Estimated by a model fitted to DFT

1. hexagonal TaS2 (0001) with an orthorhombic HfTe5 (010) overlayer: surrogate r2SCAN+rVV10 separation work 0.3 J m-2